Wherever a method is named below, the value is a machine-learned estimate of what it would give, not a calculation or measurement. Some random noise has been added.

Applied to the RuAl(110)/TiC(001) (rock salt type) junction incorporating 2.7 hydrogen atoms per square nanometre (remark: not checked against measurements), ML-estimated r²SCAN gives the relaxed separation work (lower of the values for leaving the impurity on the film or on the substrate) as 2.6 J m⁻².
For the Fe(110)/Zr-terminated ZrB2(0001) (aluminium diboride type) boundary decorated with sulfur at 2/3 monolayer coverage (remark: not checked against measurements), the work of separation at the ML-estimated r²SCAN level of theory is 2.89 J m⁻².
ML-estimated r²SCAN+rVV10 puts the work of separation (relaxed separated slabs minus the joined interface, per unit area, with the impurity on its preferred side) for the V(110)/La2SiO5(-101) (X1 oxyorthosilicate type) interface after the addition of carbon at 4.1 atoms per nm² (remark: this method failed a lab check: a work of adhesion's change between two substrates) at 1.8 J m⁻².
The film-substrate work of separation (including relaxation, with the impurity remaining on the surface where it is more stable) obtained with ML-estimated r²SCAN for the Al3Sc(111)/Sn-terminated Zr2SnC(0001) (211 MAX type) interface after the addition of boron at a coverage of 0.56 ML (remark: not checked against measurements) is 1.3 J m⁻².
For the RuAl(110)/Sr-terminated SrHfO3(101) (orthorhombic perovskite type) boundary decorated with fluorine at 0.45 monolayer coverage (remark: this method failed a lab check: a work of adhesion's change between two substrates), the ML-estimated r²SCAN+rVV10 relaxed film-substrate work of separation is 1.57 J m⁻².
What does ML-estimated r²SCAN+rVV10 give for the relaxed work of separation (cost per unit area of detaching the film, with the impurity on the more favourable face) of an overlayer of TiAl(101) on PtCoO2(01-12) (delafossite type) with 8.7e14 silicon atoms per square centimetre at the buried interface (remark: this method has passed no lab check, and failed one on pairs that react)? 2.52 J m⁻².
In the ML-estimated r²SCAN description of Ru(0001)/RuO2(110) (rutile type) with nitrogen at a coverage of 0.40 ML between film and substrate (remark: not checked against measurements), the relaxed work of separation is about 1.4 J m⁻².
We report the ML-estimated r²SCAN+rVV10 impurity-modified work of separation for CoSi(001) (FeSi type) covered first with a sheet density of 1.3e15 phosphorus atoms per cm² and then with TiN(001) (remark: this method has passed no lab check, and failed one on pairs that react) as 2.0 J m⁻².
Using ML-estimated r²SCAN+rVV10, we find that the relaxed separation work (lower of the values for leaving the impurity on the film or on the substrate) for a layer of Ag(001) on a substrate of TiSi2(111) (C49 structure) with fluorine impurities at 3.9e14 cm⁻² sandwiched between them (remark: this method has passed no lab check, and failed one on pairs that react) is 1.19 J m⁻².
ML-estimated r²SCAN predicts the relaxed separation work (lower of the values for leaving the impurity on the film or on the substrate) for the Al(111)/Zr-terminated ZrB2(0001) (aluminium diboride type) junction incorporating 1.6e14 carbon atoms per square centimetre (remark: not checked against measurements) to be about 3.30 J m⁻².
Note that the ML-estimated r²SCAN work of separation for Cr(110) bonded to NaCl(001) (rock salt type) with 0.56 ML of oxygen in between (remark: not checked against measurements) is 0.22 J m⁻².
We consider the Cu(001)-on-MoSi2(001) (molybdenum disilicide type) interface carrying 0.62 ML of carbon (remark: not checked against measurements), for which the ML-estimated r²SCAN relaxed separation work (lower of the values for leaving the impurity on the film or on the substrate) is about 1.3 J m⁻².
